These calculated values have been blurred a little, so none is exact.

Evaluating the electron barrier from the lower sheet into the upper for a MgCl2/SnS2 van der Waals heterostructure with approximate r2SCAN+rVV10 with HSE06 band edges gives about 3.31 eV.
In the approximate r2SCAN description of the Cd_Ga–S_N center in GaN, the lowest energy found relative to the nearest pair (charge 0, 4.54 Å apart) is about 0.11 eV.
Entry for Si migration by the vacancy mechanism in Ni (Fm-3m, fcc, on Ni's site, paired with a vacancy of Ni): approximate r2SCAN solute-vacancy binding energy (positive if they attract) = about 0.07 eV.
With exchange and correlation described by approximate HSE06 with spin–orbit coupling, the hole barrier from the first layer into the second for the junction between InAs and Al0.625Ga0.375As0.25Sb0.75, strained to InAs0.6875P0.3125 (001) is -0.2 eV.
